Estimated by a model fitted to DFT

ML-predicted r2SCAN gives interstitially diffusing Ti, q = +1 in ZnSe (F-43m) (zinc-blende) a migration barrier of 1.25 eV.